Neural-network predictions for materials that may not exist.

Ag(001)/ZnTiO$_{3}$(0001) stack
functional: ML-r²SCAN+rVV10 with HSE06 band edges
electron Schottky barrier: 2.00 eV

MgLa$_{16}$Ge$_{7}$Se$_{32}$ [No. 215]
functional: ML-HSEsol
E$_{f}$: -1.69 eV atom⁻¹

Ba2Ge3O8 [P21/c]
functional: ML-r²SCAN
static k value: 9.2

Sn(100)/LaOCl(001) stack
functional: ML-r²SCAN+rVV10 with HSE06 band edges
electron Schottky barrier: 1.75 eV

junction between Y$_{x}$Bi$_{1-x}$InO$_{3}$ (x = 0.5) and Ba$_{x}$Sr$_{1-x}$TiO$_{3}$ (x = 0.5) (substrate: Y$_{0.5}$Bi$_{0.5}$Ga$_{0.75}$Lu$_{0.25}$O$_{3}$(001))
functional: an ML model of a dielectric-dependent hybrid with spin–orbit coupling
remark: this method failed a lab check
barrier height for holes going from Y$_{0.5}$Bi$_{0.5}$InO$_{3}$ to Ba$_{0.5}$Sr$_{0.5}$TiO$_{3}$: 0.68 eV

P6$_{3}$/mcm Ta$_{5}$N$_{6}$(10$\bar{1}$0)/Pm$\bar{3}$m TmTl(110), lattice match 3
functional: ML-r²SCAN+rVV10
remark: this method failed a lab check
work of separation (WoS): 3.22 J/m2

Ag2Zn2SiO5 [C2]
functional: ML-r²SCAN
E$_{f}$: -1.58 eV atom⁻¹

Fm-3m YSb(100) on R-3c InF3(0001)
functional: ML-r²SCAN+rVV10
remark: this method failed a lab check
work of separation (WoS): 1.29 J/m2